compound & symmetry & functional & remark & predicted band gap [eV] \\
\hline
MnCuNi3TeO10 & P1 & ML-HSE & - & 1.46 \\
LaAl6BiTe12 & P-1 & ML-HSE06 with spin-orbit coupling & - & 1.72 \\
AlSi3Co4 & No. 212 & ML-HSE & - & 0.00 \\
Hf5O9B & No. 36 & ML-HSE & - & 0.54 \\
Cs8CaIn10 & P4/nnc & ML-DD-r2SCANH with r2SCAN's spin-orbit coupling & - & 0.83 \\
SmYN2 & Pna21 & ML-HSE & 4f levels left out & 2.36 \\
K3Na3ZnO4 & P63mc & ML-GW (G₀W₀@HSE06) & - & 4.73 \\
ZnEuIrH6 & F-43m & ML-HSE & - & 1.43 \\
NiCuVMg2F12 & No. 36 & ML-HSE & - & 2.71 \\
AlGaAgP5 & No. 82 & ML-HSE & - & 1.74 \\
Hg3LiNa2N3 & No. 9 & ML-G0W0 with spin-orbit coupling & - & 1.09 \\
Ba3CaSi2O8 & P-3m1 & ML-HSE & - & 6.43 \\
Cd2TiO4 & Pnma & ML-GW (G₀W₀@r2SCAN) & - & 4.07 \\
AlInNi2O5 & No. 51 & ML-HSE & - & 3.11 \\
CrKO3F & No. 9 & ML-HSE06 with spin-orbit coupling & - & 4.42 \\
Cu3Cr4Ti3Sc4P & No. 6 & ML-HSE & - & 0.00 \\
H2SCl2 & C2/c & ML-HSE & - & 4.09 \\
Hg2SBrCl & No. 12 & ML-HSE & - & 2.74 \\
V2S5 & No. 150 & ML-HSE & - & 1.16 \\
ScBiS3 & No. 11 & ML-GW (G₀W₀@r2SCAN) & - & 2.05 \\
ZnBiCsTe3 & No. 63 & ML-HSE & - & 1.00 \\
Sc6MnZn6In3As8 & P-62m & ML-HSE & - & 0.00 \\
LaSnO(AsO4) & C2/c & ML-HSE & - & 3.71 \\
PtZn8Te7 & No. 216 & ML-evGW0 & - & 1.39 \\